| Compound | Method | Remark | per-atom formation energy [eV atom⁻¹] |
|---|---|---|---|
| amorphous Ge59Te30S11 | ML-r2SCAN+rVV10 | a learned potential made the glass | 0.06 |
| Ba0.28Hf0.27Zr0.25Si0.2O1.19N0.35 glass | ML-r2SCAN+rVV10 | a learned potential made the glass | -2.98 |
| Ga38S35Te27 glass | ML-r2SCAN+rVV10 | a learned potential made the glass | -0.48 |
| amorphous Ti24P9Se38Te29 | ML-r2SCAN+rVV10 | a learned potential made the glass | -0.55 |
| HfO2–Ga2O3–ZrO2 glass (81.8 mol% HfO2, 13.6 mol% Ga2O3, 4.5 mol% ZrO2) | ML-r2SCAN+rVV10 | a learned potential made the glass | -3.37 |
| amorphous Ni73Ga27 oxide | ML-r2SCAN+rVV10 | a learned potential made the glass | -1.64 |
| Co69B28Ti3 glass | ML-r2SCAN | a learned potential made the glass | -0.04 |
| amorphous Ge36In24Ga40 | ML-r2SCAN+rVV10 | a learned potential made the glass | 0.12 |
| Si0.93Zr0.07O0.33N1.11 glass | ML-r2SCAN+rVV10 | a learned potential made the glass | -1.49 |
| amorphous Co61B8Fe28Ta3 | ML-r2SCAN | a learned potential made the glass | 0.05 |
| Bi2O3-ZrO2 glass (molar ratio 92.3:7.7) | ML-r2SCAN+rVV10 | a learned potential made the glass | -1.38 |
| amorphous Sb95Ge5 oxide | ML-r2SCAN+rVV10 | a learned potential made the glass | -1.43 |
| PbO–Li2O–La2O3–Nb2O5 glass (75.8 mol% PbO, 12.4 mol% Li2O, 8.1 mol% La2O3, 3.7 mol% Nb2O5) | ML-r2SCAN+rVV10 | a learned potential made the glass | -1.90 |
| Al0.69Mg0.31O1.1N0.16 glass | ML-r2SCAN+rVV10 | a learned potential made the glass | -2.87 |
| GeO2-TiO2 glass (molar ratio 55:45) | ML-r2SCAN+rVV10 | a learned potential made the glass | -2.40 |
| SiO2–ZrO2–B2O3–Al2O3 glass (55 mol% SiO2, 28.1 mol% ZrO2, 10.5 mol% B2O3, 6.4 mol% Al2O3) | ML-r2SCAN+rVV10 | a learned potential made the glass | -3.05 |